Machine-learning estimates, not calculations

Calculations on Ag on Zr's site next to Y on Zr's site in monoclinic ZrO2 with estimated HSE06 yield a binding energy (positive if they attract) (between neutral defects) of 0.9 eV.